Properties predicted by machine learning for real and hypothetical materials

| formula | space group | case | functional | ionization energy [eV] |
|---|---|---|---|---|
| monoclinic Y5AlSi6O21 | C2 | (112)-oriented surface, from the bulk band edges | ML-DFT-r2SCAN | 7.55 |
| monoclinic BaF2 | C2/c | (110)-oriented surface, from the bulk band edges | ML-DFT-HSE06 | 8.17 |
| triclinic KLi3SiO4 | P-1 | (001)-oriented surface, from the bulk band edges | ML-DFT-HSE06 | 5.67 |
| rhombohedral La2(SO4)3 | R-3c | (10-14)-oriented surface, from the bulk band edges | ML-DFT-r2SCAN | 7.55 |
| orthorhombic CdZnPtO4 | Imma | (101)-oriented surface, from the bulk band edges | ML-DFT-r2SCAN | 4.12 |
| orthorhombic Na2MoOI5 | Pnma | (001)-oriented surface, from the bulk band edges | ML-r²SCAN+rVV10 | 6.27 |
| monoclinic Ca2FeSbO6 | P21/m | (10-1)-oriented surface, from the bulk band edges | ML-DFT-HSE06 | 6.03 |
| triclinic K(C2HO4)(C2H2O4)·2H2O | P-1 | (-121)-oriented surface, from the bulk band edges | ML-DFT-HSE06 | 7.63 |
| RbAlBr4 | Pnma | (100) surface, from the bulk band edges | ML-DFT-HSE06 | 7.45 |
| BaZr(VO4)2 | C2/m | (101) surface, from the bulk band edges | ML-DFT-HSE06 | 8.48 |
| orthorhombic K2Te2 | Pbam | (100)-oriented surface, from the bulk band edges | ML-DFT-HSE06 | 3.15 |
| LaTiPO6 | P312 | (2-1-12) surface, from the bulk band edges | ML-DFT-r2SCAN | 7.23 |
| orthorhombic SrZnTe2 | Pnma | (101)-oriented surface, from the bulk band edges | ML-r²SCAN+rVV10 | 5.04 |
| HgAl2SiAs4 | I-42m | (110) surface, from the bulk band edges | ML-DFT-r2SCAN | 5.38 |
| orthorhombic InTaO4 | Pna21 | (100)-oriented surface, from the bulk band edges | ML-DFT-r2SCAN | 7.72 |
| orthorhombic Sr2TaO3N | Pnma | (010)-oriented surface, from the bulk band edges | ML-DFT-HSE06 | 4.08 |
| Ga2LuRuO6 | P21/c | (10-1) surface, from the bulk band edges | ML-DFT-r2SCAN | 4.77 |
| monoclinic Y8Te3Se3N4 | C2/c | (110)-oriented surface, from the bulk band edges | ML-r²SCAN+rVV10 | 4.85 |
| monoclinic CaWS4 | P2/c | (011)-oriented surface, from the bulk band edges | ML-DFT-HSE06 | 6.48 |
| monoclinic C7H4OBr2 | P21/m | (120)-oriented surface, from the bulk band edges | ML-DFT-r2SCAN | 5.84 |
| monoclinic CsAg3S2 | C2/m | (010)-oriented surface, from the bulk band edges | ML-r²SCAN+rVV10 | 4.53 |
| trigonal MgHgS2 | P3m1 | (11-20)-oriented surface, from the bulk band edges | ML-DFT-HSE06 | 6.27 |
| tetragonal AgZn2InS4 | I-42m | (001)-oriented surface, from the bulk band edges | ML-DFT-HSE06 | 6.11 |
| monoclinic In3SbSe6 | P21/m | (001)-oriented surface, from the bulk band edges | ML-r²SCAN+rVV10 | 5.80 |